Neural-network predictions for real and hypothetical materials (not simulated directly):

Compound	Symmetry	Functional	Predicted energy gap [eV]
La9Ni15Sn9Pt7N3	Pm	ML-r2SCAN meta-GGA	0.00